Estimates, from a fitted model

Columns: ML-estimated band gap [eV]; ML-estimated high-frequency relative permittivity; ML-estimated polycrystalline bulk modulus [gigapascals]; ML-estimated shear modulus [GPa]
W3Y6YbCsO17 = 1.88, 4.20, 145, 66
PrPO3 = 5.07, 3.67, 103, 46
Ba0.9Sr0.1F2 (Fm-3m, #225) = 10.32, 2.14, 58, 26
Se0.1Te0.9 = 0.47, 23.7, 20.3, 15
YN5Ti3 = 0.96, 11.9, 217, 140
Cd0.54Hg0.46Te = 0.43, 9.7, 39.6, 14
YKSiS4 = 3.63, 4.55, 28.2, 16
Gd0.3Y0.7VO4 = 3.64, 4.00, 129, 49
MnCd0.2Zn0.8Te2 = 2.06, 7.1, 41.3, 17
CrCu2K2S4 = 1.30, 5.6, 32.6, 18
ZnS0.73Se0.27 = 3.22, 5.4, 74, 32
Fe3In2Cl9O30 = 3.13, 3.11, 28.5, 15
Ga4NbLi15Sr2S18 = 3.04, 4.47, 39.8, 22
HfBe2Te2Se2 = 1.05, 8.3, 41.5, 25
La3Cs6As5 = 1.12, 6.8, 19.5, 8
Zn2NaB3O7 = 3.65, 2.58, 57, 31
AgBC4S4 (P-43m, #215) = 3.30, 3.96, 16.5, 5.8
GaSb0.13As0.87 = 1.07, 11.7, 71, 44
GeS0.2Te0.8 = 0.65, 33.4, 37.0, 19
CoGe3As3 = 0.51, 23.6, 81, 51
Sr3Te2Br2 = 3.48, 4.41, 30.6, 17
Lu0.27Yb0.73VO4 = 3.69, 3.87, 144, 56
Ta6VSb3O25 = 3.47, 4.32, 128, 69
Te0.96Ru0.04O2 = 2.42, 5.1, 48.8, 22
Nd2IClO2 = 4.63, 4.34, 45.5, 28
Pbca SrBr1.5F0.5 = 6.48, 3.03, 36.6, 17
Ga5GeMn4S12 = 2.62, 5.8, 51, 25
InRbO2 (R-3m, #166) = 3.69, 3.67, 100, 50
CeLiS3 = 2.01, 6.4, 52, 25
Al0.1Ga0.9N = 3.55, 4.97, 200, 110
CoRbI3 = 2.15, 3.98, 14.1, 6.3
CsSr2P5O15 = 7.64, 2.47, 44.3, 25